Machine-learning estimates, not calculations

monoclinic zirconium dioxide, Mg_Zr–Oᵢ complex | surrogate DFT-HSE06 | binding energy Eb ((Mg_Zr-Oᵢ)²⁻ from Mg_Zr²⁻ + Oᵢ⁰, isolated defects minus complex) 0.47 eV
m-hafnia, Ti_Hf–Cuᵢ complex | ML-estimated DFT-HSE06 (remark: shallow levels aren't counted) | (3+/2+) level relative to the valence band maximum 0.71 eV
magnesia (Fm3̄m), Li_Mg–Cᵢ complex | ML-predicted DFT-HSE06 (remark: shallow levels aren't counted) | (3+/1+) level relative to the valence band maximum 2.11 eV
HZO (Pc), Ba_Hf–Nᵢ complex, modeled as an ordered alloy | ML-estimated DFT-HSE06 (remark: shallow levels aren't counted) | (2+/1+) level relative to the valence band maximum 1.12 eV